ML-HSE06 gives Li4Ni3Ti5O16 (Cc) a predicted band-gap energy of 1.93 eV.

ML-r²SCAN+rVV10 with HSE06 band edges predicts that ML MoSSe (S side down) on an Al (100) electrode (remark: this method failed a lab check) has a Schottky barrier height for electrons of 0.39 eV.

ML-HSE06 predicts that the (11-20) surface of RbCdBr3 (P63/mmc) (from the bulk band edges) has an ionization potential of 7.21 eV.

ML-r²SCAN predicts that ErTaAlCr2Pt (Fm-3m) (remark: without LO-TO splitting) has a top zone-centre optical mode of 331 cm-1.

ML-r²SCAN predicts that RbCsW2O6 (P4/mmm) has a shear modulus G of 127 GPa.

ML-HSE06 with spin–orbit coupling gives Zn0.75Mg0.25S0.125Se0.875/Si0.125Ge0.875 on InP(001) (remark: this method failed a lab check) a valence band offset E_v(first layer) − E_v(second layer) of -1.66 eV.

ML-r²SCAN+rVV10 with HSE06 band edges predicts that the cubic ZnS (110)/cubic Ca4Al6O13 (100) heterointerface has a valence band offset E_v(film) − E_v(substrate) of 1.19 eV.

ML-r²SCAN+rVV10 with HSE06 band edges predicts that Al on Hf's site in HfS2 (P63/mmc) (remark: further charges may be stable) has a (0/-1) level relative to the valence band maximum of 0.33 eV.

ML-r²SCAN gives dilute-limit Mn incorporation in fcc aluminum a solution energy referenced to the solute's elemental chemical potential of -0.61 eV.

ML-r²SCAN predicts that Si(SeO3)2 (P-3) has an E_form of -1.44 eV atom⁻¹.

ML-r²SCAN+rVV10 gives a bilayer of NbRuTe4 (remark: this method failed a lab check) a separation work of 0.372 J m-2.

an ML model of a dielectric-dependent hybrid with spin–orbit coupling predicts that LaLuO3/CaSnO3 on SrSnO3(001) (remark: this method failed a lab check) has a conduction band offset E_c(second layer) − E_c(first layer) of -3.12 eV.

ML-r²SCAN+rVV10 with HSE06 band edges predicts that Al on Sn's site in Pt2SnS6 (C2/m) (in the growth that favours it most) (remark: further charges may be stable) has a midgap formation energy of 0.30 eV.

ML-r²SCAN predicts that KRaNa3U3O12(10-14) surface (R-3m) has a surface formation energy of 0.72 J m-2.

ML-r²SCAN+U predicts that Mn3Co3Mo2O10 (Cmcm) has a bulk modulus B of 152 GPa.

ML-r²SCAN0 predicts that Ca2SiO4 (dicalcium silicate) (Fd-3m) has an E_form of -3.09 eV atom⁻¹.

ML-r²SCAN+rVV10 with HSE06 band edges gives orthorhombic CdP2 (100) covered by monoclinic TaSb2 (001) (remark: this method failed a lab check) a Schottky barrier height for electrons of 1.05 eV.

ML-r²SCAN+rVV10 with HSE06 band edges predicts that cubic Li2S (110) covered by orthorhombic WTe2 (001) (remark: this method failed a lab check) has a Schottky barrier height for electrons of 2.89 eV.

ML-r²SCAN predicts that Y6Hf3MgSc2Sn4Pd8 (P4mm) has an E_form of -0.81 eV atom⁻¹.

ML-r²SCAN predicts that Ce7Cs2Se2 (Imm2) has an unscreened plasma frequency of 1.20 eV.

ML-r²SCAN with HSE06's shift predicts that amorphous Ta0.59Sr0.41Ox (remark: a learned potential made the glass; this method failed a lab check) has a predicted Tauc band gap of 5.08 eV.

ML-HSE06 with spin–orbit coupling predicts that the InxGa1−xAs (x = 0.9375)/InxGa1−xP (x = 0.4375) heterojunction (substrate: GaAs(110)) (remark: this method failed a lab check) has a conduction band offset E_c(second layer) − E_c(first layer) of 0.74 eV.

ML-r²SCAN+rVV10 gives amorphous Nb0.53La0.31Ti0.11Si0.05Ox (remark: a learned potential made the glass) a formation energy of -3.23 eV atom⁻¹.

ML-r²SCAN+rVV10 predicts that ML GaS on an As (0001) electrode has an unrelaxed W_sep of 0.22 J m-2.

ML-HSE06, on the structure from r²SCAN+rVV10 predicts that PtGeSe (Pca2_1) has an ion-clamped dielectric constant from the HSE06 hybrid functional of 17.2.

ML-r²SCAN predicts that Y4Cu3Cd (P-1) has a bulk modulus B of 66 GPa.

ML-r²SCAN predicts that amorphous W–Ta–Al–B (40 at.% W, 25 at.% Ta, 7 at.% Al and 28 at.% B) (remark: a learned potential made the glass) has a formation energy of -0.03 eV atom⁻¹.

ML-r²SCAN predicts that zinc in hexagonal close-packed cobalt at 600 K has a grain-boundary segregation free energy ΔG_seg of -0.13 eV.

ML-r²SCAN+rVV10 with HSE06 band edges gives LaGaO3 (100) (orthorhombic perovskite structure) with a Pt (111) overlayer a Schottky barrier height for electrons of 2.72 eV.

ML-r²SCAN predicts that TaUSe (P4/nmm) has an E_form of -0.76 eV atom⁻¹.

ML-r²SCAN predicts that ScSi on c-BN(001) has an interfacial energy of 2.42 J m-2.

ML-r²SCAN+rVV10 predicts that ML GaS on a TiC (100) electrode has an unrelaxed W_sep of 0.42 J m-2.